Estimates from a network trained on simulations (not calculations)

ML-r²SCAN+rVV10 run on Ba3LaInSe6 [R-3c], at a temperature of 300 K finished: lattice contribution to thermal conductivity in the isotopically pure limit = 1.27 W m-1 K-1
ML-r²SCAN+rVV10 run on Sn2TeSe [Pm], at 300 K finished: lattice contribution to thermal conductivity in the isotopically pure limit = 1.45 W m-1 K-1